compound; symmetry; system; theory; result
Sr6Zn2CdCo9As12; Pm; -; ML-r2SCAN; energy of formation -0.6 eV per atom
Ni4Ga3Ge; Im-3m; (310) surface; ML-r2SCAN; surface energy 1.1 J/m²
BiZrS; P4/nmm, #129; -; ML-r2SCAN; estimated band gap 0.0 eV
CuMg2Ta2O8; C2/c; (001) surface, from the bulk band edges; ML-HSE06; ionization potential 8.0 eV